ML-r2SCAN meta-GGA predicts that CaWN₃ in C2/m, #12 has a hole mass of 1.7 m_e.

ML-HSE06 hybrid DFT predicts that K3TaSe4 in Pnma has an optical dielectric constant of 4.0.

ML-r2SCAN+rVV10 gives Na2VSe2F in P-3m1 a bulk modulus of 53 GPa.

ML-HSE06 hybrid DFT gives LaPa₇O₁₉ in P6̄c2, #188 an optical dielectric constant of 4.9.

ML-r2SCAN meta-GGA predicts that a largely disordered V₃Ti gate electrode on amorphous ZrO₂, interfacial oxygen 4.5 nm⁻² (remark: a learned potential made the glass; this method failed a lab check) has a Φ_m,eff of 3.7 eV.

ML-r2SCAN meta-GGA gives Sc₃Zn₉Fe₃Sb in R3, #146 a plasma frequency of 2.0 eV.

ML-r2SCAN+rVV10 with HSE06 band edges predicts that Si(110) covered by AgGaS₂(110) has a ΔE_v (film relative to the substrate) of -1.1 eV.

ML-r2SCAN+rVV10 with HSE06 band edges predicts that Mo on W's site in W7MoSe16 in P-6m2 (in the growth that favours it most) (remark: further charges may be stable) has a defect formation energy at mid-gap of -0.1 eV.

ML-r2SCAN+U predicts that Fe(HSO₄)(SO₄) in P1, #1 has a m_e* of 34 m_e.

ML-r2SCAN+rVV10 predicts that monolayer GaSe on a Ta₂Se electrode has an ideal work of separation (unrelaxed) of 0.3 J m-2.

an ML model of a learned potential gives a-Ga₇As₄₃Te₂₀Se₃₀ (at.%) a mass density of 4.8 g/cm3.

ML-r2SCAN on a learned potential's paths gives vacancy-mediated Y self-diffusion in BaYB₁₂ in P4/mmm, #123 (path: the easiest) a migration energy of 4.0 eV.

ML-r2SCAN meta-GGA gives the (113) surface of LuPtIn5 in P4/mmm a vacuum work function of 4.2 eV.

ML-r2SCAN on a learned potential's paths gives interstitial Ge (Geᵢ) diffusion in magnesium germanide in Fm3̄m, #225 (path: the easiest) a migration energy of 1.3 eV.

ML-r2SCAN meta-GGA gives Mo2GaPt6 in Pmmm a plasma frequency of 4.0 eV.

ML-DFT-LDA gives the Ru₂CrPb (110) surface in Fm3̄m, #225 a vacuum work function of 4.6 eV.

ML-r2SCAN+rVV10 predicts that a stack of two Ni₂PTe₂ monolayers (remark: this method failed a lab check) has a W_sep of 0.36 J m-2.

ML-r2SCAN+rVV10 predicts that AgAlTe₂(101) with a TmN(100) overlayer (remark: this method failed a lab check) has an ideal work of separation of 0.7 J m-2.

ML-HSE06 hybrid DFT gives Cs₂OSeF₄ in Cmcm, #63 a predicted bandgap energy of 6.7 eV.

ML-r2SCAN on a learned potential's paths gives interstitial Y (Yᵢ) diffusion in YMg₁₄Ni in Amm2, #38 (path: the easiest) a migration energy of 0.5 eV.

ML-r2SCAN meta-GGA gives the (20-21) surface of Rh3PbSn2 in P-62m a surface energy of 1.3 J m-2.

ML-r2SCAN+rVV10 predicts that Cu₃NbS₄(100) with a BaTe(100) overlayer, lattice match 4 (remark: this method failed a lab check) has an ideal work of separation of 0.8 J m-2.

ML-r2SCAN+rVV10 gives amorphous C57B43 at 2.166 g/cm³ (remark: a learned potential made the glass) a formation energy of 0.4 eV per atom.

ML-RPBE gives the (101) surface of NbGe6 in I4/mmm a RPBE adsorption energy of H of 0.1 eV.